Properties predicted by machine learning for possibly hypothetical materials.

ML-r2SCAN+rVV10 run on Sm(0001) grown on CaO(100) (remark: this method failed a lab check) finished: work of separation = 0.93 J/m²
ML-r2SCAN+rVV10 run on Pn-3m SiC2N4(100) on I-42d ZnGeAs2(101) (remark: this method failed a lab check) finished: work of separation = 0.89 J/m²
ML-r2SCAN+rVV10 run on amorphous Si86Ir14 oxynitride with 25% N (remark: a learned potential made the glass) finished: density = 3.22 g/cm³
ML-r²SCAN run on Ir (iridium) in Fm3̄m, dilute Al impurity finished: heat of solution from its element = -1.69 eV